Q: What does ML-r²SCAN+rVV10 with HSE06 band edges give for a film of cubic AlP (110) on tetragonal YPO$_4$ (100)?
A: The hole barrier from AlP into YPO$_4$ is 3.59 eV.

Q: What does ML-r²SCAN+rVV10 with HSE06 band edges give for a film of monoclinic SrGeO$_3$ (10$\bar{1}$) on rhombohedral Bi$_2$Te$_2$Se (0001)?
A: The hole barrier from SrGeO$_3$ into Bi$_2$Te$_2$Se is -2.86 eV.

Task: estimate the ML-r²SCAN+rVV10 with HSE06 band edges result for a film of tetragonal KrF$_2$ (112) on tetragonal Ga$_2$Te$_5$ (100).
Answer: hole barrier from KrF$_2$ into Ga$_2$Te$_5$ -2.92 eV

Task: estimate the ML-r²SCAN+rVV10 with HSE06 band edges result for a film of β-Mg$_2$Si (110) on cubic InP (111)A, lattice match 2.
Answer: hole barrier from Mg$_2$Si into InP 0.73 eV

Q: What does ML-r²SCAN+rVV10 with HSE06 band edges give for a film of cubic CdSe (110) on tetragonal BaS$_3$ (001)?
A: The hole barrier from CdSe into BaS$_3$ is 0.48 eV.

Q: What does ML-r²SCAN+rVV10 with HSE06 band edges give for R-3c AlF3(0001) on P-6m2 GaSe(0001)?
A: The hole barrier from AlF$_3$ into GaSe is -7.25 eV.

Task: estimate the ML-r²SCAN+rVV10 with HSE06 band edges result for a film of cubic NaBr (100) on orthorhombic CaSO$_4$ (100).
Answer: hole barrier from NaBr into CaSO$_4$ 1.79 eV

Task: estimate the ML-r²SCAN+rVV10 with HSE06 band edges result for a film of cubic Ge (110) on cubic PbS (110).
Answer: hole barrier from Ge into PbS 0.71 eV

Q: What does ML-r²SCAN+rVV10 with HSE06 band edges give for a film of monoclinic SrNb$_2$O$_6$ (010) on CaFe2O4-type SrY$_2$O$_4$ (001)?
A: The hole barrier from SrNb$_2$O$_6$ into SrY$_2$O$_4$ is -0.68 eV.

Task: estimate the ML-r²SCAN+rVV10 with HSE06 band edges result for a film of cubic AgBr (110) on cubic MgS (100), lattice match 2.
Answer: hole barrier from AgBr into MgS 0.34 eV

Q: What does ML-r²SCAN+rVV10 with HSE06 band edges give for a film of cubic RuGe (100) on tetragonal CuGaS$_2$ (110), lattice match 2?
A: The hole barrier from RuGe into CuGaS$_2$ is 0.69 eV.

Q: What does ML-r²SCAN+rVV10 with HSE06 band edges give for Pa-3 SrN2O6(100) on Pnna GeAsSe(001)?
A: The hole barrier from SrN$_2$O$_6$ into GeAsSe is -3.41 eV.

Q: What does ML-r²SCAN+rVV10 with HSE06 band edges give for a film of orthorhombic AlInN$_2$ (110) [wurtzite (10-10)] on hexagonal MoS$_2$ (0001)?
A: The hole barrier from AlInN$_2$ into MoS$_2$ is -0.19 eV.

Task: estimate the ML-r²SCAN+rVV10 with HSE06 band edges result for Fm-3m CaF2(110) on P21/m Bi2In4S9(100).
Answer: hole barrier from CaF$_2$ into Bi$_2$In$_4$S$_9$ -2.93 eV

Q: What does ML-r²SCAN+rVV10 with HSE06 band edges give for a film of tetragonal CuInS$_2$ (110) on cubic KCl (110), lattice match 2?
A: The hole barrier from CuInS$_2$ into KCl is 3.08 eV.

Q: What does ML-r²SCAN+rVV10 with HSE06 band edges give for a film of tetragonal Na$_2$HgO$_2$ (110) on cubic InP (110)?
A: The hole barrier from Na$_2$HgO$_2$ into InP is -1.94 eV.

Q: What does ML-r²SCAN+rVV10 with HSE06 band edges give for a film of tetragonal MgF$_2$ (101) on cubic PbS (100)?
A: The hole barrier from MgF$_2$ into PbS is -5.88 eV.

Q: What does ML-r²SCAN+rVV10 with HSE06 band edges give for a film of cubic GeTe (110) on orthorhombic MgTe$_2$O$_5$ (010)?
A: The hole barrier from GeTe into MgTe$_2$O$_5$ is 2.13 eV.

Q: What does ML-r²SCAN+rVV10 with HSE06 band edges give for a film of orthorhombic BaZnF$_4$ (010) on orthorhombic Zn$_2$SnO$_4$ (010) [spinel (110)]?
A: The hole barrier from BaZnF$_4$ into Zn$_2$SnO$_4$ is -2.63 eV.

Q: What does ML-r²SCAN+rVV10 with HSE06 band edges give for R-3m RbHoO2(0001) on Immm K2PtS2(001) (remark: 4f levels left out)?
A: The hole barrier from RbHoO$_2$ into K$_2$PtS$_2$ is -1.07 eV.

Q: What does ML-r²SCAN+rVV10 with HSE06 band edges give for Fm-3m CdO(100) on P21/c LaTaO4(001)?
A: The hole barrier from CdO into LaTaO$_4$ is 0.54 eV.

Task: estimate the ML-r²SCAN+rVV10 with HSE06 band edges result for a film of rhombohedral CdCl$_2$ (0001) on rhombohedral Al$_2$O$_3$ (0001).
Answer: hole barrier from CdCl$_2$ into Al$_2$O$_3$ -1.82 eV

Q: What does ML-r²SCAN+rVV10 with HSE06 band edges give for a film of rhombohedral Sb$_2$TeSe$_2$ (0001) on cubic Si (111), lattice match 2?
A: The hole barrier from Sb$_2$TeSe$_2$ into Si is 0.07 eV.

Task: estimate the ML-r²SCAN+rVV10 with HSE06 band edges result for P21/m HfSe3(001) on I-42d CuInS2(110).
Answer: hole barrier from HfSe$_3$ into CuInS$_2$ -0.13 eV